Q: What does ML-r2SCAN give for a pair of In_Ba and Ba_In antisite defects in BaIn (Pnma) (charge: 0)?
A: The antisite pair formation energy (nearby sites) is 2.38 eV.

Task: estimate the ML-r2SCAN result for a pair of Zr_Sb and Sb_Zr antisite defects in β-ZrSb₂ (charge: 0).
Answer: antisite pair formation energy (nearby sites) 2.97 eV

Task: estimate the ML-r2SCAN result for Ru and Pt on each other's sites in RuPt5 (C2/m) (charge: 0).
Answer: antisite pair formation energy (nearby sites) -0.02 eV

Task: estimate the ML-r2SCAN result for a pair of Ca_Sr and Sr_Ca antisite defects in SrCaSi₃Ge₁₀ (P2/c) (charge: 0).
Answer: antisite pair formation energy (nearby sites) 0.00 eV

Q: What does ML-r2SCAN give for a pair of Fe_Ga and Ga_Fe antisite defects in GaFe₂Pt (P4/mmm) (charge: 0)?
A: The antisite pair formation energy (nearby sites) is 0.57 eV.

Task: estimate the ML-r2SCAN+rVV10 result for La and Se on each other's sites in La3Se4 (I-43d) (charge: 0).
Answer: antisite pair formation energy (nearby sites) 6.18 eV

Q: What does ML-r2SCAN give for the V–Ga exchange defect in UV₅Ga₄Ge₂ (P6₃/mcm) (charge: 0)?
A: The antisite pair formation energy (nearby sites) is 1.59 eV.

Task: estimate the ML-r2SCAN result for Al/Bi site exchange in monoclinic AlBiO3 (Cc) (charge: 0).
Answer: antisite pair formation energy (nearby sites) 3.16 eV

Q: What does ML-r2SCAN give for a pair of Li_Sb and Sb_Li antisite defects in Li₃BeSbAs (R3̄m) (charge: 0)?
A: The antisite pair formation energy (nearby sites) is 1.65 eV.

Task: estimate the ML-r2SCAN result for a pair of Mg_In and In_Mg antisite defects in MgInO(PO₄) (Pnma) (charge: 0).
Answer: antisite pair formation energy (nearby sites) 0.79 eV

Task: estimate the ML-r2SCAN result for Ge and Rh on each other's sites in RhGe2 (P4mm) (charge: 0).
Answer: antisite pair formation energy (nearby sites) 2.08 eV

Task: estimate the ML-r2SCAN result for Mg and Fe on each other's sites in MgFe6Ge4 (R-3m) (charge: 0).
Answer: antisite pair formation energy (nearby sites) 1.31 eV

Q: What does ML-r2SCAN give for a pair of P_Pd and Pd_P antisite defects in PdP₂ (P1̄) (charge: 0)?
A: The antisite pair formation energy (nearby sites) is 2.84 eV.

Task: estimate the ML-r2SCAN result for a pair of Si_Ti and Ti_Si antisite defects in Si₃TiRh₂ (P6₃/m) (charge: 0).
Answer: antisite pair formation energy (nearby sites) 2.20 eV

Task: estimate the ML-r2SCAN result for C and Bi on each other's sites in ScC3Bi4 (P3) (charge: 0).
Answer: antisite pair formation energy (nearby sites) 4.00 eV

Task: estimate the ML-r2SCAN result for a pair of S_Se and Se_S antisite defects in Ge₅Se₁₃S₄ (P3₁21) (charge: 0).
Answer: antisite pair formation energy (nearby sites) 0.06 eV

Task: estimate the ML-r2SCAN result for a pair of Li_Ta and Ta_Li antisite defects in H-LiTa₃O₈ (Pmma) (charge: 0).
Answer: antisite pair formation energy (nearby sites) 1.89 eV

Task: estimate the ML-r2SCAN result for Cu and P on each other's sites in La4Cu3PPt2 (Imm2) (charge: 0).
Answer: antisite pair formation energy (nearby sites) 0.48 eV

Task: estimate the ML-r2SCAN result for the V–Mo exchange defect in NbV₆Cr₂Mo₇ (P4̄2m) (charge: 0).
Answer: antisite pair formation energy (nearby sites) -0.21 eV

Task: estimate the ML-r2SCAN result for a pair of Pd_Ta and Ta_Pd antisite defects in TaPd₂ (I4/mmm) (charge: 0).
Answer: antisite pair formation energy (nearby sites) 1.98 eV

Task: estimate the ML-r2SCAN result for a pair of Sr_Ge and Ge_Sr antisite defects in Sr₅Ge₂N₆ (C2/m) (charge: 0).
Answer: antisite pair formation energy (nearby sites) 4.17 eV

Q: What does ML-r2SCAN give for Cu and Ag on each other's sites in Mg3Al3CuAgAu (P-3m1) (charge: 0)?
A: The antisite pair formation energy (nearby sites) is -0.04 eV.

Q: What does ML-r2SCAN give for Se and Al on each other's sites in AlTa4Se9 (P3m1) (charge: 0)?
A: The antisite pair formation energy (nearby sites) is 3.59 eV.

Q: What does ML-r2SCAN give for a pair of Ge_Ca and Ca_Ge antisite defects in Ca₂GeP₂ (Cmc2₁) (charge: 0)?
A: The antisite pair formation energy (nearby sites) is 2.79 eV.

Q: What does ML-r2SCAN give for a pair of Th_Nb and Nb_Th antisite defects in Sr₂ThNb₂WO₁₂ (C2/c) (charge: 0)?
A: The antisite pair formation energy (nearby sites) is 1.88 eV.

Q: What does ML-r2SCAN+rVV10 give for H and C on each other's sites in (C2H6OS)(CHBr3) (Cc) (charge: 0)?
A: The antisite pair formation energy (nearby sites) is 0.94 eV.

Q: What does ML-r2SCAN give for a pair of Ge_Te and Te_Ge antisite defects in BaGeTeO₆ (P6̄c2) (charge: 0)?
A: The antisite pair formation energy (nearby sites) is 1.40 eV.

Q: What does ML-r2SCAN give for a pair of Ge_Zr and Zr_Ge antisite defects in FeB-type ZrGe (charge: 0)?
A: The antisite pair formation energy (nearby sites) is 5.10 eV.

Q: What does ML-r2SCAN give for a pair of Ti_Hf and Hf_Ti antisite defects in Hf₂TiN₄ (P2₁/c) (charge: 0)?
A: The antisite pair formation energy (nearby sites) is 0.07 eV.

Task: estimate the ML-r2SCAN+rVV10 result for a pair of Te_Bi and Bi_Te antisite defects in Bi₂Te₃ (R3̄) (charge: 0).
Answer: antisite pair formation energy (nearby sites) 1.75 eV

Q: What does ML-r2SCAN give for a pair of Pt_Si and Si_Pt antisite defects in YPtSi₂ (Cmcm) (charge: 0)?
A: The antisite pair formation energy (nearby sites) is 0.88 eV.

Task: estimate the ML-r2SCAN result for In and N on each other's sites in Zr3InN2 (Immm) (charge: 0).
Answer: antisite pair formation energy (nearby sites) 4.81 eV